Rough figures, taken from calculations and perturbed at random.

Note on an interfacial B_Ge or B_Si defect in the Si₀.₅Ge₀.₅/Si(110) heterostructure (impurity sheet density 1.19×10¹⁴ cm⁻²) (remark: the alloy is an ordered stand-in): energy to transfer the dopant from the Si₀.₅Ge₀.₅ interior to the interface with approximate HSE06 is about 0.12 eV.
The approximate r²SCAN (VASP, on a learned potential's structure, cutoff ev: 450, grain ang: 14, mesh ang: 32, relaxed ang: 10, semicore: True) prediction for the segregation energy normalized by the number of defects of the (134) Σ13 coincidence-site-lattice boundary of molybdenum with an interstitial oxygen atom in hole 1 is about -2.64 eV.
The table lists the approximate PBE0 transition level (6+/7+) above E_v for the Vac_O–N_O complex in baddeleyite-type hafnium(IV) oxide (remark: the host may rearrange around N_O–v_O(+7); N_O–v_O(+7) may not be converged; N_O–v_O(+6) may not be converged) as 0.15 eV.
Going by approximate HSE06, the migration barrier E_m in the [0 0 1] direction for Be interstitial migration in rutile germanium(IV) oxide (+2 charge state) should be 0.45 eV.
Going by approximate r²SCAN (VASP, relaxed), the ΔE_seg (bulk reference) for sample 3 of the contact of amorphous Ti₀.₃₃Si₀.₆₇ on silicon with Si replaced by S at plane 1, site 1 (4 Si neighbours) should be about -1.03 eV.
The transition level (2−/0) above E_v for the O_F–La_Ca complex in cubic calcium difluoride (remark: the host may rearrange around La_Ca–O_F(-2)), according to approximate PBE0, is about 9.65 eV.
The predicted valence band step from SnS₂ to TiNBr for SnS2 on TiNBr (remark: this method failed a lab check: barrier for holes), using approximate r²SCAN+rVV10 with HSE06 band edges, is 0.7 eV.
In approximate r2SCAN, the segregation energy normalized by the number of defects associated with the Mo Σ11(332) grain boundary substitutionally co-doped with O (loose site) and S (tight site) is about -1.57 eV.
Property: Q (diffusion); system: Pt migration by the vacancy mechanism in Cu (Fm-3m, fcc, on Cu's site, paired with a vacancy of Cu); approximate r2SCAN value: about 2.5 eV.
Going by approximate r2SCAN, the 3D migration energy E_m (upper bound) for migration of the Hf_Y–Vac_Y pair in rhombohedral yttrium oxide fluoride (-2 charge state) should be 4.6 eV.
We consider a PbI₂/MoO₃ van der Waals heterostructure (remark: unreliable, as it has next to no gap), for which the approximate r²SCAN+rVV10 with HSE06 band edges conduction band step from MoO₃ to PbI₂ is 2.10 eV.
For Al on Si's site next to Y on Hf's site in HfSiO4 (I41/amd) (remark: the host may rearrange around Al_Si–Y_Hf(+1)), the approximate HSE06 binding energy for Fermi energy at the valence band edge (> 0 is attractive) is about 0.57 eV.
Turning to a WTe₂/MoₓW₁₋ₓTe₂ (x = 0.5) van der Waals heterostructure, the approximate r²SCAN+rVV10 with HSE06 band edges conduction band step from Mo₀.₅W₀.₅Te₂ to WTe₂ amounts to about -0.2 eV.
The approximate HSE06 prediction for the donor level (0/+) below E_c of Al on La's site in hexagonal La2O3 (P-3m1) is about 4.35 eV.
The predicted migration energy barrier E_m parallel to the (0 0 1) plane for Br migration by the interstitial mechanism in InGaAs2 (P-4m2, ordered zinc-blende, charge -1), using approximate r2SCAN, is about 1.1 eV.
